Properties predicted by machine learning for possibly hypothetical materials (not simulated directly):

Pd on Si(110), with segregated Cl by ML-r2SCAN → specific interface energy γi -3.96 J m⁻²
Al2SrS4 (R-3m), (0001) surface by ML-r2SCAN+rVV10 → ionization energy 5.58 eV
Ag8V3Al2K3S16 (P-1), T/K = 300 by ML-r2SCAN → lattice thermal conductivity κ_pure of isotopically pure material 0.299 W/(m·K)
IrPd2Te6 (P-31m), (10-11) surface by ML-r2SCAN+rVV10 → work function 4.94 eV
CaCu2O4 (I41/amd) by ML-r2SCAN → bulk modulus B 75 GPa
Y3B (Pnma), (100) surface by ML-r2SCAN → work function 2.98 eV
amorphous SiO2/HfO2 with an oxide layer of Gd, at 10.9×10¹⁴ cations/cm² by ML-r2SCAN (remark: a learned potential made the glass; this method failed a lab check; the HfO2 is largely crystalline) → threshold voltage shift ΔVth -0.446 V
amorphous Y67As19Ta14 oxynitride with 30% N by an ML model of a learned potential → mass density 5.46 g/cm3
Nb-Ga-In-Al-O glass (cation ratio Nb:Ga:In:Al = 41:37:19:3) by ML-r2SCAN (remark: a learned potential made the glass) → static dielectric constant 15.7
silver-zirconium-selenium glass (12 at.% Ag, 8 at.% Zr and 80 at.% Se) by ML-r2SCAN+rVV10 (remark: a learned potential made the glass) → E_form -0.12 eV/atom
amorphous Co66B29Nb5 by ML-r2SCAN (remark: a learned potential made the glass) → E_form -0.04 eV/atom
Sr (Fm-3m), dilute Cu solute by ML-r2SCAN → solution energy relative to the elemental solute 0.94 eV
TiCa6O8 (Fm-3m) by an ML model of an optimally tuned hybrid with spin-orbit coupling → estimated E_gap 6.28 eV
Al0.125Ga0.875As0.5625Sb0.4375/In0.375Ga0.625As, coherently strained to (001)-oriented GaAs by ML-HSE06+SOC (remark: this method failed a lab check) → valence band offset of the first layer with respect to the second layer 0.38 eV
IrPdS4 (P2/m) by ML-r2SCAN → plasma frequency 3.17 eV
La-Si-Sr-O glass (cation ratio La:Si:Sr = 71:15:14) by ML-r2SCAN (remark: a learned potential made the glass) → estimated band gap Eg including band-tail states 3.89 eV
Y2EuS4 (P2/m) by ML-r2SCAN → shear modulus μ 33.2 GPa
Bi2RhLa (P4/nmm), (100) surface by ML-r2SCAN+rVV10 → work function 3.66 eV
palladium(001) in contact with rock salt-type sodium fluoride (001) by ML-r2SCAN+rVV10 with HSE06 band edges → Schottky barrier Φn 4.47 eV
Na2Co2(C2O4)3·2H2O (P21/c), (110) surface, from the bulk band edges by ML-HSE06 → ionization energy 7.20 eV
ZrAg/c-BN(110) Schottky contact by ML-r2SCAN with HSE06 band edges (remark: this method failed a lab check) → Schottky barrier Φn 3.02 eV
Si0.65625Ge0.34375/Al0.6875Ga0.3125As0.4375P0.5625 on In0.1875Al0.8125As(001) by ML-HSE06+SOC (remark: this method failed a lab check) → conduction band offset of the second layer with respect to the first layer 0.36 eV
GaHfAs (P4/nmm), (001) surface by ML-r2SCAN+rVV10 → surface energy γ 0.90 J m⁻²
Rh5Sc2 (P6/mmm), (30-31) surface by ML-r2SCAN → surface energy γ 2.05 J m⁻²